Estimated by a model fitted to DFT

1. Fd-3m LaRh2(100) on Fd-3m SrPd2(110): surrogate r2SCAN+rVV10 work of separation W_sep 2.52 J m-2
2. hexagonal YCu5(0001) on a cubic AcH2(111) substrate: surrogate r2SCAN+rVV10 work of separation W_sep 1.89 J m-2
3. cubic LaSn3(111) on a hexagonal CaIn2P2(0001) substrate: surrogate r2SCAN+rVV10 (remark: this method failed a lab check: work of separation) work of separation W_sep 1.81 J m-2
4. bcc Nb(110) on a tetragonal FeNi(001) substrate: surrogate r2SCAN+rVV10 work of separation W_sep 4.3 J m-2
5. cubic DyH2(111) on an orthorhombic Cu2SnTe3(101) substrate: surrogate r2SCAN+rVV10 work of separation W_sep 1.21 J m-2
6. MAX-phase Ti2AlN(0001) on a ferroelectric orthorhombic HfO2(110) substrate: surrogate r2SCAN+rVV10 (remark: this method failed a lab check: work of separation) work of separation W_sep 2.8 J m-2
7. P6/mmm TiB2(10-11) on P63/mmc Co(0001): surrogate r2SCAN+rVV10 work of separation W_sep 4.66 J m-2
8. cubic InAs(100) on a tetragonal MgH2(110) substrate: surrogate r2SCAN+rVV10 work of separation W_sep 0.62 J m-2
9. tetragonal CoPt(001) on a TiO2(112) (I4_1/amd) substrate: surrogate r2SCAN+rVV10 (remark: this method failed a lab check: work of separation) work of separation W_sep 1.8 J m-2
10. Mo5Si3(101) covered by Pd(111): surrogate r2SCAN+rVV10 (remark: this method has passed no lab check, and failed one on pairs that react) work of separation W_sep 4.51 J m-2
11. tetragonal Pr2O2Te(103) on an antifluorite Mg2Si(110) substrate: surrogate r2SCAN+rVV10 work of separation W_sep 1.07 J m-2
12. tetragonal NbAs(001) on an orthorhombic K2Se3(010) substrate: surrogate r2SCAN+rVV10 (remark: this method failed a lab check: work of separation) work of separation W_sep 3.02 J m-2
13. cubic ThN(111) on a trigonal La2O2Se(01-11) substrate: surrogate r2SCAN+rVV10 (remark: this method failed a lab check: work of separation) work of separation W_sep 1.3 J m-2
14. Zn(0001) on Ni2B(112) (CuAl2 structure): surrogate r2SCAN+rVV10 (remark: this method has passed no lab check, and failed one on pairs that react) work of separation W_sep 3.11 J m-2
15. bcc Nb(100) on a tetragonal Ti5Se4(100) substrate: surrogate r2SCAN+rVV10 work of separation W_sep 2.34 J m-2
16. trigonal Ta2C(0001) on a fcc Cu(100) substrate: surrogate r2SCAN+rVV10 work of separation W_sep 4.42 J m-2
17. Au(111) on NaCl(001) (rock salt structure): surrogate r2SCAN+rVV10 (remark: this method failed a lab check: a work of adhesion's change between two substrates) work of separation W_sep 0.41 J m-2
18. L12 CuAu3(100) on a cubic Na2Se(110) substrate: surrogate r2SCAN+rVV10 (remark: this method failed a lab check: work of separation) work of separation W_sep 1.01 J m-2
19. cubic Si(111) on a rhombohedral CrCl3(0001) substrate: surrogate r2SCAN+rVV10 work of separation W_sep 0.29 J m-2
20. C2/c LaNbO4(22-1) on Pmn21 Ag3AsS4(010): surrogate r2SCAN+rVV10 work of separation W_sep 0.74 J m-2
21. hexagonal MoN(10-10) on a tetragonal NdOBr(001) substrate: surrogate r2SCAN+rVV10 (remark: this method failed a lab check: work of separation) work of separation W_sep 0.52 J m-2
22. rhombohedral Ni3C(10-14) on an orthorhombic Pd3S(001) substrate: surrogate r2SCAN+rVV10 work of separation W_sep 3.39 J m-2
23. Fm-3m YH2(111) on Cmce CoGe2(110): surrogate r2SCAN+rVV10 work of separation W_sep 2.26 J m-2
24. Pnma SrH2(100) on Pnma CuSbS2(100): surrogate r2SCAN+rVV10 work of separation W_sep 1.02 J m-2
25. orthorhombic Nb3B4(001) on an orthorhombic Cs2P3(001) substrate: surrogate r2SCAN+rVV10 (remark: this method failed a lab check: work of separation) work of separation W_sep 0.36 J m-2
26. Im-3m Ir3Ge7(110) on Pnnm CaCl2(010): surrogate r2SCAN+rVV10 (remark: this method failed a lab check: work of separation) work of separation W_sep 0.75 J m-2
27. tetragonal TiGa3(112) on a tetragonal CuAu(001) substrate: surrogate r2SCAN+rVV10 work of separation W_sep 2.97 J m-2
28. hexagonal Zr(0001) on a trigonal Rb2PtC2(10-10) substrate: surrogate r2SCAN+rVV10 (remark: this method failed a lab check: work of separation) work of separation W_sep 0.66 J m-2
29. I4/mcm Ta2B(101) on P63mc MoN(10-10): surrogate r2SCAN+rVV10 work of separation W_sep 4.56 J m-2
30. hexagonal Zr5Ge3(0001) on a cubic AlAs(111)A substrate: surrogate r2SCAN+rVV10 (remark: this method failed a lab check: work of separation) work of separation W_sep 2.56 J m-2
31. cubic ScSb(100) on a tetragonal NbP(101) substrate: surrogate r2SCAN+rVV10 work of separation W_sep 1.66 J m-2
32. fcc Pt(111) on a tetragonal InGaAs2(001) [zincblende (100)] substrate: surrogate r2SCAN+rVV10 (remark: this method failed a lab check: work of separation) work of separation W_sep 2.43 J m-2